Surrogate-model predictions

Formula & Space group & System & Functional & Result \\
\hline
zinc-blende InP & - & Ga$_{\mathrm{In}}$–La$_{\mathrm{In}}$ & ML-HSE06 & E$_{b}$ (> 0 is attractive) for Ga$_{\mathrm{In}}$ (q = 0) + La$_{\mathrm{In}}$ (q = 0) → (Ga$_{\mathrm{In}}$–La$_{\mathrm{In}}$) (q = 0) 0.09 eV \\
β-Si3N4 & P63/m & C on N's site next to Zn on Si's site & ML-HSE06 & E$_{b}$ (> 0 is attractive) for neutral defects 2.07 eV \\
3C-SiC & F-43m & F on C's site next to N on Si's site & surrogate HSE06 & E$_{b}$ (> 0 is attractive) for F$_{\mathrm{C}}$ (q = +1) + N$_{\mathrm{Si}}$ (q = 0) + e⁻ → (F$_{\mathrm{C}}$–N$_{\mathrm{Si}}$) (q = 0) 2.77 eV \\
HfSiO$_{4}$ & I4$_{1}$/amd, No. 141 & Zn$_{\mathrm{Si}}$–Zr$_{\mathrm{Si}}$ & ML-predicted HSE06 & E$_{b}$ (> 0 is attractive) for Zn$_{\mathrm{Si}}$ (q = -1) + Zr$_{\mathrm{Si}}$ (q = 0) → (Zn$_{\mathrm{Si}}$–Zr$_{\mathrm{Si}}$) (q = -1) 0.2 eV \\
InGaZnO$_{4}$ & P2/m, No. 10 & Si$_{\mathrm{O}}$–Sn$_{\mathrm{Ga}}$, long-range-ordered alloy & ML-HSE06 & E$_{b}$ (> 0 is attractive) for Fermi energy at mid-gap -0.49 eV \\
zinc-blende ZnSe & - & F$_{\mathrm{Se}}$–I$_{\mathrm{Se}}$ & ML-estimated HSE06 & E$_{b}$ (> 0 is attractive) for neutral defects 1.07 eV \\
wurtzite GaN & P63mc & interstitial H next to interstitial Ni & ML-predicted HSE06 & E$_{b}$ (> 0 is attractive) for H$_{\mathrm{i}}$ (q = +1) + Ni$_{\mathrm{i}}$ (q = 0) → (H$_{\mathrm{i}}$–Ni$_{\mathrm{i}}$) (q = +1) 0.53 eV \\
α-Al$_{2}$O$_{3}$ & R$\bar{3}$c, No. 167 & Fe$_{\mathrm{Al}}$–Hf$_{\mathrm{Al}}$ & ML-HSE06 & E$_{b}$ (> 0 is attractive) for Fe$_{\mathrm{Al}}$ (q = -2) + Hf$_{\mathrm{Al}}$ (q = -1) → (Fe$_{\mathrm{Al}}$–Hf$_{\mathrm{Al}}$) (q = -3) 0.83 eV \\
monoclinic HfO$_{2}$ & P2$_{1}$/c, No. 14 & La$_{\mathrm{Hf}}$–Cr$_{\mathrm{i}}$ & surrogate HSE06 & E$_{b}$ (> 0 is attractive) for La$_{\mathrm{Hf}}$ (q = -1) + Cr$_{\mathrm{i}}$ (q = +2) → (La$_{\mathrm{Hf}}$–Cr$_{\mathrm{i}}$) (q = +1) 0.81 eV \\
m-ZrO$_{2}$ & - & Al$_{\mathrm{Zr}}$–Vac$_{\mathrm{Zr}}$ & estimated HSE06 & E$_{b}$ (> 0 is attractive) for Al$_{\mathrm{Zr}}$ (q = -1) + Vac$_{\mathrm{Zr}}$ (q = 0) → (Al$_{\mathrm{Zr}}$–Vac$_{\mathrm{Zr}}$) (q = -1) 0.79 eV \\
hexagonal La2O3 & P-3m1 & F on O's site next to interstitial Fe & ML-predicted HSE06 & E$_{b}$ (> 0 is attractive) for F$_{\mathrm{O}}$ (q = +1) + Fe$_{\mathrm{i}}$ (q = +1) → (F$_{\mathrm{O}}$–Fe$_{\mathrm{i}}$) (q = +2) -0.11 eV \\
diamond-cubic Ge & - & Bi$_{\mathrm{Ge}}$–N$_{\mathrm{Ge}}$ & ML-estimated HSE06 & E$_{b}$ (> 0 is attractive) for Bi$_{\mathrm{Ge}}$ (q = +1) + N$_{\mathrm{Ge}}$ (q = -1) → (Bi$_{\mathrm{Ge}}$–N$_{\mathrm{Ge}}$) (q = 0) 1.32 eV \\
cubic Sc2O3 & Ia-3 & Br on O's site next to interstitial Ni & ML-HSE06 & E$_{b}$ (> 0 is attractive) for Br$_{\mathrm{O}}$ (q = +1) + Ni$_{\mathrm{i}}$ (q = +2) → (Br$_{\mathrm{O}}$–Ni$_{\mathrm{i}}$) (q = +3) -0.24 eV \\
2H-MoS2 & P63/mmc & Al on Mo's site next to Cu on Mo's site & ML-HSE06 & E$_{b}$ (> 0 is attractive) for Al$_{\mathrm{Mo}}$ (q = -2) + Cu$_{\mathrm{Mo}}$ (q = -1) → (Al$_{\mathrm{Mo}}$–Cu$_{\mathrm{Mo}}$) (q = -3) 0.12 eV \\
anatase TiO$_{2}$ & I4$_{1}$/amd, No. 141 & As$_{\mathrm{Ti}}$–C$_{\mathrm{O}}$ & ML-predicted HSE06 & E$_{b}$ (> 0 is attractive) for As$_{\mathrm{Ti}}$ (q = +1) + C$_{\mathrm{O}}$ (q = 0) → (As$_{\mathrm{Ti}}$–C$_{\mathrm{O}}$) (q = +1) 1.63 eV \\
beta-Ga$_{2}$O$_{3}$ & - & Mo$_{\mathrm{Ga}}$–Si$_{\mathrm{Ga}}$ & ML-predicted HSE06 & E$_{b}$ (> 0 is attractive) for Mo$_{\mathrm{Ga}}$ (q = +2) + Si$_{\mathrm{Ga}}$ (q = +1) → (Mo$_{\mathrm{Ga}}$–Si$_{\mathrm{Ga}}$) (q = +3) -0.62 eV \\
fluorite CaF$_{2}$ & - & Sn$_{\mathrm{Ca}}$–Vac$_{\mathrm{F}}$ & ML-predicted HSE06 & E$_{b}$ (> 0 is attractive) for Sn$_{\mathrm{Ca}}$ (q = 0) + Vac$_{\mathrm{F}}$ (q = 0) → (Sn$_{\mathrm{Ca}}$–Vac$_{\mathrm{F}}$) (q = 0) 1.12 eV \\
α-quartz SiO2 & P3221 & K on Si's site next to a vacancy of O & surrogate HSE06 & E$_{b}$ (> 0 is attractive) for K$_{\mathrm{Si}}$ (q = -2) + Vac$_{\mathrm{O}}$ (q = 0) → (K$_{\mathrm{Si}}$–Vac$_{\mathrm{O}}$) (q = -2) 3.6 eV \\
periclase (MgO) & - & Hf$_{\mathrm{Mg}}$–P$_{\mathrm{O}}$ & ML-HSE06 & E$_{b}$ (> 0 is attractive) for Hf$_{\mathrm{Mg}}$ (q = +2) + P$_{\mathrm{O}}$ (q = +3) → (Hf$_{\mathrm{Mg}}$–P$_{\mathrm{O}}$) (q = +5) -1.82 eV \\
bixbyite In$_{2}$O$_{3}$ & Ia$\bar{3}$, No. 206 & Ba$_{\mathrm{In}}$–Cu$_{\mathrm{i}}$ & surrogate HSE06 & E$_{b}$ (> 0 is attractive) for Fermi energy at mid-gap 0.98 eV \\
zinc-blende GaAs & F-43m & Y on Ga's site next to interstitial C & surrogate HSE06 & E$_{b}$ (> 0 is attractive) for Y$_{\mathrm{Ga}}$ (q = 0) + C$_{\mathrm{i}}$ (q = -1) → (Y$_{\mathrm{Ga}}$–C$_{\mathrm{i}}$) (q = -1) 0.36 eV \\
wurtzite ZnO & P63mc & C on Zn's site next to Sn on Zn's site & surrogate HSE06 & E$_{b}$ (> 0 is attractive) for C$_{\mathrm{Zn}}$ (q = +2) + Sn$_{\mathrm{Zn}}$ (q = +2) → (C$_{\mathrm{Zn}}$–Sn$_{\mathrm{Zn}}$) (q = +4) -1.14 eV \\
zinc-blende SiGe & F-43m & B on Si's site next to S on Si's site, an ordered alloy & surrogate HSE06 & E$_{b}$ (> 0 is attractive) for B$_{\mathrm{Si}}$ (q = -1) + S$_{\mathrm{Si}}$ (q = 0) → (B$_{\mathrm{Si}}$–S$_{\mathrm{Si}}$) (q = -1) 0.12 eV \\
wurtzite BeO & P63mc & Sc on Be's site next to interstitial Cl & ML-HSE06 & E$_{b}$ (> 0 is attractive) for Sc$_{\mathrm{Be}}$ (q = +1) + Cl$_{\mathrm{i}}$ (q = -1) → (Sc$_{\mathrm{Be}}$–Cl$_{\mathrm{i}}$) (q = 0) 2.04 eV \\